## VGaRuGe [F-43m]
ML-r²SCAN results
remark: probably metallic, and in good metals electrons carry most of the heat
κL,min: 0.95 W/(m K)

## molybdenum(III) sulfide (Mo2S3) [P2_1/m]
ML-r²SCAN results
remark: probably metallic, and in good metals electrons carry most of the heat
κL,min: 1.04 W/(m K)

## Cu6C2Bi3 [I4/mmm]
ML-r2SCAN+rVV10 results
remark: probably metallic, and in good metals electrons carry most of the heat
κL,min: 0.567 W/(m K)

## LaCaAg4 [P6/mmm]
ML-r²SCAN results
remark: probably metallic, and in good metals electrons carry most of the heat
κL,min: 0.432 W/(m K)

## Pm(SO4)(OH) [P2_1/c]
ML-r²SCAN results
κL,min: 1.20 W/(m K)

## TaNbNi [P-3m1]
ML-r²SCAN results
remark: probably metallic, and in good metals electrons carry most of the heat
κL,min: 0.91 W/(m K)

## Cs8Sb6O19 [I4/m]
ML-r²SCAN results
κL,min: 0.492 W/(m K)

## La8Zn2In2PdRh3 [P3]
ML-r²SCAN results
remark: probably metallic, and in good metals electrons carry most of the heat
κL,min: 0.395 W/(m K)